Neural-network predictions for possibly hypothetical materials (not calculations):

Within ML-HSE06 with spin–orbit coupling, In0.5Al0.1875Ga0.3125As/In0.3125Al0.5625Ga0.125As on InP(110) (remark: this method failed a lab check) is found to have a conduction band offset E$_{c}$(In$_{0.3125}$Al$_{0.5625}$Ga$_{0.125}$As) − E$_{c}$(In$_{0.5}$Al$_{0.1875}$Ga$_{0.3125}$As) of 0.35 eV.

Within ML-HSE06 with spin–orbit coupling, the Cd$_{0.125}$Mg$_{0.875}$Te–Hg$_{0.5625}$Mg$_{0.4375}$Te heterointerface on a (001) Zn$_{0.125}$Cd$_{0.875}$Te substrate (remark: this method failed a lab check) is found to have a conduction band offset E$_{c}$(Hg$_{0.5625}$Mg$_{0.4375}$Te) − E$_{c}$(Cd$_{0.125}$Mg$_{0.875}$Te) of -1.14 eV.

the AlSb–Al$_{0.75}$Ga$_{0.25}$As$_{0.5}$Sb$_{0.5}$ heterointerface on a (110) GaSb substrate was studied in ML-HSE06 with spin–orbit coupling (remark: this method failed a lab check), where its conduction band offset E$_{c}$(Al$_{0.75}$Ga$_{0.25}$As$_{0.5}$Sb$_{0.5}$) − E$_{c}$(AlSb) equals -0.32 eV.

Within ML-HSE06 with spin–orbit coupling, the In$_{0.25}$Ga$_{0.75}$As$_{0.1875}$P$_{0.8125}$–GaAs$_{0.5}$P$_{0.5}$ heterointerface on a (001) Al$_{0.75}$Ga$_{0.25}$As substrate (remark: this method failed a lab check) is found to have a conduction band offset E$_{c}$(GaAs$_{0.5}$P$_{0.5}$) − E$_{c}$(In$_{0.25}$Ga$_{0.75}$As$_{0.1875}$P$_{0.8125}$) of 0.05 eV.

Within ML-HSE06 with spin–orbit coupling, the Al$_{0.625}$Ga$_{0.375}$As–In$_{0.875}$Ga$_{0.125}$As$_{0.75}$P$_{0.25}$ heterointerface on a (110) Ge substrate (remark: this method failed a lab check) is found to have a conduction band offset E$_{c}$(In$_{0.875}$Ga$_{0.125}$As$_{0.75}$P$_{0.25}$) − E$_{c}$(Al$_{0.625}$Ga$_{0.375}$As) of -0.73 eV.

the In$_{0.625}$Ga$_{0.375}$P–Al$_{0.375}$Ga$_{0.625}$As$_{0.875}$Sb$_{0.125}$ heterointerface on a (001) InP substrate was studied in ML-HSE06 with spin–orbit coupling (remark: this method failed a lab check), where its conduction band offset E$_{c}$(Al$_{0.375}$Ga$_{0.625}$As$_{0.875}$Sb$_{0.125}$) − E$_{c}$(In$_{0.625}$Ga$_{0.375}$P) equals 0.16 eV.

Within ML-HSE06 with spin–orbit coupling, the Zn$_{0.5}$Cd$_{0.5}$Se–Al$_{0.625}$Ga$_{0.375}$As$_{0.375}$Sb$_{0.625}$ heterointerface on a (110) InP substrate (remark: this method failed a lab check) is found to have a conduction band offset E$_{c}$(Al$_{0.625}$Ga$_{0.375}$As$_{0.375}$Sb$_{0.625}$) − E$_{c}$(Zn$_{0.5}$Cd$_{0.5}$Se) of 0.83 eV.

Within ML-HSE06 with spin–orbit coupling, In0.6875Ga0.3125As/In0.8125Al0.1875Sb on GaSb(001) (remark: this method failed a lab check) is found to have a conduction band offset E$_{c}$(In$_{0.8125}$Al$_{0.1875}$Sb) − E$_{c}$(In$_{0.6875}$Ga$_{0.3125}$As) of 0.97 eV.

Within ML-HSE06 with spin–orbit coupling, the In$_{0.8125}$Ga$_{0.1875}$As–Al$_{0.625}$Ga$_{0.375}$P$_{0.3125}$Sb$_{0.6875}$ heterointerface on a (001) GaSb substrate (remark: this method failed a lab check) is found to have a conduction band offset E$_{c}$(Al$_{0.625}$Ga$_{0.375}$P$_{0.3125}$Sb$_{0.6875}$) − E$_{c}$(In$_{0.8125}$Ga$_{0.1875}$As) of 1.03 eV.

the AlAs$_{0.125}$P$_{0.875}$–Al$_{0.625}$Ga$_{0.375}$As$_{0.9375}$P$_{0.0625}$ heterointerface on a (110) Ge substrate was studied in ML-HSE06 with spin–orbit coupling (remark: this method failed a lab check), where its conduction band offset E$_{c}$(Al$_{0.625}$Ga$_{0.375}$As$_{0.9375}$P$_{0.0625}$) − E$_{c}$(AlAs$_{0.125}$P$_{0.875}$) equals 0.45 eV.

the GaAs$_{0.5}$Sb$_{0.5}$–In$_{0.5625}$Al$_{0.4375}$As$_{0.75}$Sb$_{0.25}$ heterointerface on a (001) InP substrate was studied in ML-HSE06 with spin–orbit coupling (remark: this method failed a lab check), where its conduction band offset E$_{c}$(In$_{0.5625}$Al$_{0.4375}$As$_{0.75}$Sb$_{0.25}$) − E$_{c}$(GaAs$_{0.5}$Sb$_{0.5}$) equals 0.00 eV.

In0.5Al0.4375Ga0.0625As0.875Sb0.125/Al0.4375Ga0.5625As on InP(001) was studied in ML-HSE06 with spin–orbit coupling (remark: this method failed a lab check), where its conduction band offset E$_{c}$(Al$_{0.4375}$Ga$_{0.5625}$As) − E$_{c}$(In$_{0.5}$Al$_{0.4375}$Ga$_{0.0625}$As$_{0.875}$Sb$_{0.125}$) equals 0.23 eV.